These calculated values have been blurred a little, so none is exact.

What does approximate r²SCAN with hybrid band edges give for the valence-band offset ΔEv (barrier for holes) of amorphous Hf0.6Si0.4O1.45N0.36 on InAlAs2 (remark: a learned potential made the glass; this method failed its lab check)? 2.21 eV.
For YSi2(001) [I41/amd] deposited on CdZnTe2(001) [P-4m2] [zincblende (100)] (remark: this method failed a lab check: a barrier's change between two metals on one substrate), approximate r²SCAN+rVV10 with HSE06 band edges gives the Schottky barrier Φp as 0.10 eV.
Q: What is the approximate r²SCAN+rVV10 with HSE06 band edges Schottky barrier Φp for IrSi(101) [Pnma] deposited on ScN(100) [Fm-3m] (remark: this method failed a lab check: a barrier's change between two metals on one substrate)? A: about 1.2 eV.
The approximate r²SCAN with HSE06 band edges prediction for the Schottky barrier Φp of Mo2B on GaN(000-1) (remark: this method failed its lab check) is about 2.1 eV.
Our approximate r²SCAN+rVV10 with HSE06 band edges estimate of the Schottky barrier Φp for BaNb4O6(001) [P4/mmm] deposited on KBr(100) [Fm-3m] (remark: this method failed a lab check: a barrier's change between two metals on one substrate) is about 3.53 eV.
Approximate r²SCAN with HSE06 band edges puts the Schottky barrier Φp for Sb on top of ZnO(10-10) (remark: this method failed its lab check) at about 2.3 eV.
Next is LaGe on top of Cd2SeTe(001) (remark: this method failed its lab check), where approximate r²SCAN with HSE06 band edges puts the Schottky barrier Φp at about 1.38 eV.
Within approximate r²SCAN+rVV10 with HSE06 band edges, the Schottky barrier Φp for I41md TaP(101) on I41/amd TiO2(101) (remark: this method failed a lab check: a barrier's change between two metals on one substrate) comes to about 2.99 eV.
Here the Schottky barrier Φp for PtSi on top of InGaP2(001) (remark: this method failed a lab check: a barrier's change between two contacts on one III–V crystal; this method failed a lab check: a barrier's change between two nitrides or other such compounds on Si or Ge) is given by approximate r²SCAN with HSE06 band edges as 1.17 eV.
Result for TiAl3 on top of Si(001) (remark: this method failed its lab check), approximate r²SCAN with HSE06 band edges level, Schottky barrier Φp: about 0.92 eV.
The approximate r²SCAN+rVV10 with HSE06 band edges functional places the Schottky barrier Φp for Fm-3m Ag(110) on P-3m1 CaZn2As2(0001) (remark: this method failed a lab check: a barrier's change between two metals on one substrate) at -0.26 eV.
Approximate r²SCAN with hybrid band edges predicts the valence-band offset ΔEv (barrier for holes) for the a-Hf0.8Si0.2O1.45N0.36/4H-SiC insulator-semiconductor interface (remark: a learned potential made the glass) to be about 0.9 eV.
Approximate r²SCAN with HSE06 band edges Schottky barrier Φp for Pt3Zn on top of GaSb(001) (remark: this method failed its lab check): 0.0 eV.
The approximate r²SCAN with HSE06 band edges data give the Schottky barrier Φp for Nb3Ge on Ge(110) as about 0.2 eV.
Next is the crystalline TaTiN2/a-ZrO2 interface, with 7 O/nm² at the interface (remark: a learned potential made the glass; doubtful), where approximate r²SCAN with HSE06 band edges puts the Schottky barrier Φp at 3.18 eV.
Approximate r²SCAN+rVV10 with HSE06 band edges puts the Schottky barrier Φp for PtSi(101) [Pnma] deposited on AlInAs2(100) [P-4m2] [zincblende (110)] (remark: this method failed a lab check: a barrier's change between two metals on one substrate) at about 1.0 eV.
The value we adopt for the approximate r²SCAN+rVV10 with HSE06 band edges Schottky barrier Φp of WN(10-10) [P-6m2] deposited on CaB2O4(001) [Pbcn] (remark: this method failed a lab check: a barrier's change between two metals on one substrate) is 3.01 eV.
We consider the a-B2O3/Ge insulator-semiconductor interface (remark: a learned potential made the glass; this method failed its lab check), for which the approximate r²SCAN with hybrid band edges valence-band offset ΔEv (barrier for holes) is about 3.78 eV.
